Approximate values from a learned model for materials that may not exist

Compound, Theory, Remark, Estimated band gap energy by the Tauc method [eV]
amorphous Ge52Si15Se33, ML-r²SCAN with HSE06's shift, a learned potential made the glass; this method failed a lab check, 0.77
a-Hf0.65Zr0.16Al0.13La0.06O0.762N0.762, ML-r²SCAN with HSE06's shift, a learned potential made the glass; this method failed a lab check, 3.25
amorphous 54.2TeO2·32.3ZrO2·9.4TiO2·4.2Al2O3, ML-r²SCAN with HSE06's shift, a learned potential made the glass; this method failed a lab check, 3.79
a-Ge15As13Se72, ML-r²SCAN with HSE06's shift, a learned potential made the glass; this method failed a lab check, 1.72
a-(HfO2)0.811(ZrO2)0.137(Ta2O5)0.053, ML-r²SCAN with HSE06's shift, a learned potential made the glass; this method failed a lab check, 5.09
a-Si0.62Ca0.32Y0.06O0.66N0.66, ML-r²SCAN with HSE06's shift, a learned potential made the glass; this method failed a lab check, 4.79
a-Si0.91Hf0.09O1.106N0.596, ML-r²SCAN with HSE06's shift, a learned potential made the glass; this method failed a lab check, 4.60
a-As43Sb37Se20, ML-r²SCAN with HSE06's shift, a learned potential made the glass; this method failed a lab check, 0.49
amorphous Si80B12Zr8 oxynitride with 16% N, ML-r²SCAN with HSE06's shift, a learned potential made the glass; this method failed a lab check, 5.00
amorphous 40.8Ta2O5·33.8SiO2·25.4TiO2, ML-r²SCAN with HSE06's shift, a learned potential made the glass; this method failed a lab check, 4.54
a-Ba0.43B0.23Al0.17Y0.17O0.967N0.212, ML-r²SCAN with HSE06's shift, a learned potential made the glass; this method failed a lab check, 3.89
amorphous 49SiO2·21.9B2O3·21.9ZnO·7.1P2O5, ML-r²SCAN with HSE06's shift, a learned potential made the glass; this method failed a lab check, 5.88
amorphous 25.2Al2O3·23.6Ga2O3·37.4ZnO·13.8In2O3, ML-r²SCAN with HSE06's shift, a learned potential made the glass; this method failed a lab check, 3.16
a-Ga28Ge27Se45, ML-r²SCAN with HSE06's shift, a learned potential made the glass; this method failed a lab check, 1.01
amorphous Hf48Si36Y12Al4 oxide, ML-r²SCAN with HSE06's shift, a learned potential made the glass; this method failed a lab check, 5.89
amorphous 42.9Ta2O5·57.1GeO2, ML-r²SCAN with HSE06's shift, a learned potential made the glass; this method failed a lab check, 4.94
amorphous 59.6TiO2·24.2Nb2O5·16.1SiO2, ML-r²SCAN with HSE06's shift, a learned potential made the glass; this method failed a lab check, 4.15
amorphous 64CaO·16.3La2O3·19.8SiO2, ML-r²SCAN with HSE06's shift, a learned potential made the glass; this method failed a lab check, 5.16
a-In12Ge22Sb18Te48, ML-r²SCAN with HSE06's shift, a learned potential made the glass; this method failed a lab check, 0.48
amorphous 38.9HfO2·28.1SrO·24.9ZrO2·8.1La2O3, ML-r²SCAN with HSE06's shift, a learned potential made the glass; this method failed a lab check, 5.36
a-(HfO2)0.45(SiO2)0.35(TiO2)0.2, ML-r²SCAN with HSE06's shift, a learned potential made the glass; this method failed a lab check, 4.42
amorphous In58Al28Si14 oxide, ML-r²SCAN with HSE06's shift, a learned potential made the glass; this method failed a lab check, 3.03
a-(Al2O3)0.82(La2O3)0.18, ML-r²SCAN with HSE06's shift, a learned potential made the glass; this method failed a lab check, 6.24
a-(B2O3)0.776(La2O3)0.093(ZrO2)0.131, ML-r²SCAN with HSE06's shift, a learned potential made the glass; this method failed a lab check, 6.29